# Predictions of a model fitted to DFT for real and hypothetical materials (not first-principles results)

intermetallic La8Ru2Ir3(001) slab (C2/m, #12) by ML-r2SCAN+rVV10 => vacuum work function 2.70 eV